Estimated by a model fitted to DFT

Pm-3m TmIn3(100) on Fm-3m Al(111); ML-estimated r²SCAN+rVV10; interface separation energy: 1.7 J m-2
C2/m NbAs2(001) on C2/c BiVO4(11-1); ML-estimated r²SCAN+rVV10 (remark: this method failed a lab check: work of separation); interface separation energy: 1.9 J m-2
tetragonal GeO$_2$ (100) on KMgF$_3$ (110); ML-estimated r²SCAN+rVV10; interface separation energy: 0.3 J m-2
MoSi$_2$ (101) on Ti$_3$B$_4$ (001); ML-estimated r²SCAN+rVV10; interface separation energy: 4 J m-2
Al (100) on NbRh$_3$ (110); ML-estimated r²SCAN+rVV10; interface separation energy: 5.1 J m-2
Nb$_3$Au (100) on NbSb$_2$ (20$\bar{1}$); ML-estimated r²SCAN+rVV10; interface separation energy: 2.8 J m-2
TaNi$_3$ (010) on TaB (111); ML-estimated r²SCAN+rVV10; interface separation energy: 5.2 J m-2
HfSe$_2$ (0001) on BiCuS$_2$ (001); ML-estimated r²SCAN+rVV10; interface separation energy: 0.3 J m-2
Mg (10$\bar{1}$0) on NaMgAs (001); ML-estimated r²SCAN+rVV10 (remark: this method failed a lab check: work of separation); interface separation energy: 0.5 J m-2
YIr$_2$ (110) on AlGaN$_2$ (010) [wurtzite (10-10)]; ML-estimated r²SCAN+rVV10 (remark: this method failed a lab check: work of separation); interface separation energy: 2.4 J m-2
In (001) on Fe$_2$B (001); ML-estimated r²SCAN+rVV10; interface separation energy: 2.5 J m-2
R-3m HgIn(01-12) on P41212 SiO2(100); ML-estimated r²SCAN+rVV10 (remark: this method failed a lab check: work of separation); interface separation energy: 1.5 J m-2